Machine-learning estimates, not calculations

Q: What does ML-predicted r2SCAN+rVV10 give for P42/mnm IrO2(100) on P63/mmc GaS(0001) (remark: this method failed a lab check: work of separation)?
A: The separation work is 0.38 J/m2.

Task: estimate the ML-predicted r2SCAN+rVV10 result for ruthenium diboride (001) on an aluminum (100) substrate.
Answer: separation work 3.93 J/m2

Q: What does ML-predicted r2SCAN+rVV10 give for scandium antimonide (100) on a rhodium silicide (100) substrate?
A: The separation work is 1.64 J/m2.

Q: What does ML-predicted r2SCAN+rVV10 give for copper (111) on a trinickel phosphide (101) substrate?
A: The separation work is 3.26 J/m2.

Task: estimate the ML-predicted r2SCAN+rVV10 result for cobalt monosilicide (100) on a dinickel silicide (001) substrate.
Answer: separation work 3.57 J/m2

Q: What does ML-predicted r2SCAN+rVV10 give for P63/mmc La(0001) on Pm-3m HoMg(100)?
A: The separation work is 1.84 J/m2.

Q: What does ML-predicted r2SCAN+rVV10 give for Mn3Ga (001) on a ScNiBi (110) substrate (remark: this method failed a lab check: work of separation)?
A: The separation work is 2.39 J/m2.

Q: What does ML-predicted r2SCAN+rVV10 give for Fm-3m PbSe(110) on P-4m2 InGaSb2(100) [zincblende (110)]?
A: The separation work is 0.89 J/m2.

Task: estimate the ML-predicted r2SCAN+rVV10 result for divanadium carbide (110) on a cubic copper(I) iodide (110) substrate (remark: this method failed a lab check: work of separation).
Answer: separation work 2.1 J/m2

Task: estimate the ML-predicted r2SCAN+rVV10 result for the aluminum (111)/tungsten disilicide (110) interface (remark: this method has passed no lab check, and failed one on pairs that react).
Answer: ideal work of separation (W_sep) 2.84 J/m2

Q: What does ML-predicted r2SCAN+rVV10 give for MgPd (111) on an YNi2 (111) substrate?
A: The separation work is 2.87 J/m2.

Q: What does ML-predicted r2SCAN+rVV10 give for the yttrium (0001)/molybdenum dioxide (−101) interface (remark: this method has passed no lab check, and failed one on pairs that react)?
A: The ideal work of separation (W_sep) is 3.74 J/m2.

Task: estimate the ML-predicted r2SCAN+rVV10 result for potassium (100) on an Ag2BaSnSe4 (001) substrate (remark: this method failed a lab check: work of separation).
Answer: separation work 1.31 J/m2

Task: estimate the ML-predicted r2SCAN+rVV10 result for rhenium (0001) on a Bi2Te2Se (0001) substrate (remark: this method failed a lab check: work of separation).
Answer: separation work 1.47 J/m2

Task: estimate the ML-predicted r2SCAN+rVV10 result for titanium trialuminide (001) on a lead selenide (111) substrate (remark: this method failed a lab check: work of separation).
Answer: separation work 1.48 J/m2

Q: What does ML-predicted r2SCAN+rVV10 give for rhodium (110) on a rubidium selenide (110) substrate (remark: this method failed a lab check: work of separation)?
A: The separation work is 1.17 J/m2.